| Crystal | Space group | Theory | Refractive index at 589 nm |
|---|---|---|---|
| Y4Mn3H8N9 | Cmc2_1 | ML-r2SCAN+U+rVV10 shifted to the HSE06 gap | 3.1 |
| RbSbO3 | Pn-3 | ML-r2SCAN shifted to the HSE06 gap | 1.8 |